Estimates, from a fitted model

compound | ML-estimated longitudinal velocity [km·s⁻¹]
CaEu9Cu3Au3O22 is 4.80
K$_{2}$RbCl$_{3}$ is 3.59
Na$_{0.6}$K$_{0.4}$ is 2.80
BiMg$_{2}$F$_{7}$ is 4.74
GaAs0.8Sb0.2 is 4.80
NaMg$_{4}$B$_{3}$N$_{6}$ is 8.2
ZnZrNi2Bi2 is 3.98
Mn$_{0.25}$Fe$_{0.75}$Rh is 5.5